Estimates, from a fitted model

Columns: ML-estimated high-frequency permittivity; ML-estimated Debye temperature [K]
barium strontium tungsten oxide (Ba2SrWO6) 4.1 300
CdCl1.96F0.04 3.2 180
zirconium nickel molybdenum oxide (ZrNi2MoO7) 4.7 460
mercury arsenide (HgAs2) 15 170
Tb2ZnO4 3.8 390
CeSi4As12 14 280
Ba3Ge2S7Sr3Te3 5.3 220
Ca0.01OSr0.99 3.4 430
Al2Cl2O7Sr 2.5 360
cadmium mercury selenide (Cd2HgSe3) (R-3m, no. 166) 9 170
Mn7O12Sb 5.7 500
MnP2Si 11 420
AsErMnO 8 270
CsI0.99Br0.01 (Pm-3m) 3.0 130
NaLiO 2.6 630
Ca3LuCl9 2.8 220
Br4S 5.0 120
MnLu0.17Sb1.83Te4 28 170
CdIr2O4 6.1 300
FeGe2S14Sm6 6.3 280
GaPS3Se 5.4 250
niobium silver tin oxide (NbAgSnO5) 4.7 360
KMgCl2.9Br0.1 2.7 290
lithium manganese nickel oxide (LiMn0.91Ni1.09O4) 6.1 480
AlInN2 (P63mc) 5.1 550
BiSbOSe2 (R-3m) 23 190
CuIrCl6 6.6 160
potassium calcium iron oxide (KCaFeO3) 3.6 410
Pb1.83Mg1.1P0.9O6.39 (Fd-3m, no. 227) 4.0 340
lead tungsten oxide (Pb2W3O8) 6.8 290
Sb2SeSn2Te4 37 170
In2ReO5 5.7 410